We used a machine-learned model to estimate what the named method would give for every value below; these are not calculations or measurements. Some random noise has been added.

With exchange and correlation described by estimated r2SCAN, the interface segregation energy (referenced to the dopant inside the semiconductor, negative if the best interface site attracts it) for interstitial B at the interface that Si (110) forms with Nb$_3$Ga$_2$ (remark: an idealized interface) is -3.11 eV.
If estimated r2SCAN is used for a single C interstitial at the interface that Ge (111) forms with Gd$_5$Si$_3$ (remark: an idealized interface), the resulting interface segregation energy is -3.6 eV.
Estimated r2SCAN puts the interface segregation energy (referenced to the dopant inside the semiconductor, negative if the best interface site attracts it) for the Nb interstitial at the interface that Si (111) forms with PtGe (remark: an idealized interface) at -2.13 eV.
Our estimated r2SCAN estimate of the solute segregation energy (energy with the dopant at its preferred interface site less that with it in the semiconductor) for substitutional In on the Si site in the interfacial region of WSi$_2$/Si (001) (remark: an idealized interface) is -0.9 eV.
The estimated r2SCAN functional places the dopant segregation energy (best interface site relative to the semiconductor interior, negative if the interface is preferred) for Sn on a host lattice site at the buried interface of Pt$_2$Ge (Fe2P type)-covered Si (111) (remark: an idealized interface) at about -0.3 eV.
For the minimum segregation energy (interface minus semiconductor interior, at the most favourable site) for interstitial Ag at the interface of Ge (110) with an overlayer of VSi$_2$ (remark: an idealized interface), the estimated r2SCAN value is -2.4 eV.
